Estimates, from a fitted model

compound | ML-estimated elastic constant C44 [GPa]
Ge₂Mn₄O₇S₃, 33.3